Estimates for ideal, clean interfaces

cesium tellurium bromide (100) on top of gallium phosphide (100); ML-predicted r2SCAN+rVV10; work of separation 0.25 J/m²